ML estimates for known or invented materials (not first-principles results):

When a neutral Te monovacancy (VTe) in Lu₂ZnTe₄ (P6₃mc, no. 186) (Te-rich conditions) is calculated with ML-r2SCAN+rVV10, the formation energy is 3.21 eV.
When a neutral Fe monovacancy (VFe) in Ba₃Fe₂NiAu₁₁ (P4/mmm, no. 123) (Fe-rich conditions) is calculated with ML-r2SCAN meta-GGA, the formation energy is 0.07 eV.
We ran ML-r2SCAN meta-GGA on a neutral Ca vacancy in Sr6CaMg (I4/mmm) (Ca-rich) and found that its formation energy is 0.72 eV.
We ran ML-r2SCAN meta-GGA on a neutral Ag monovacancy (VAg) in LiAgBeAl₂S₅ (P2₁, no. 4) (Ag-rich conditions) and found that its formation energy is 1.63 eV.
We ran ML-r2SCAN meta-GGA on a neutral Cu monovacancy (VCu) in DyCuOSe (P4/nmm, no. 129) (Cu-rich conditions) and found that its formation energy is 0.00 eV.
We ran ML-r2SCAN meta-GGA on a neutral Ca monovacancy (VCa) in CaAu₄Al (Cmcm, no. 63) (Ca-rich conditions) and found that its formation energy is 3.08 eV.
We ran ML-r2SCAN meta-GGA on a neutral O monovacancy (VO) in SrCaO₂ (I4̄2d, no. 122) (O-rich conditions) and found that its formation energy is 6.34 eV.
When a neutral N vacancy in Mg2GaPN4 (Pc) (N-rich) is calculated with ML-r2SCAN meta-GGA, the formation energy is 4.15 eV.